Compound; Functional; Remark; Electron barrier [eV]
Cr3Ge on Ge(110); ML-r²SCAN with HSE06 band edges; this method failed a lab check; 0.56
VZn3 on GaAs(110); ML-r²SCAN with HSE06 band edges; this method failed a lab check; 0.65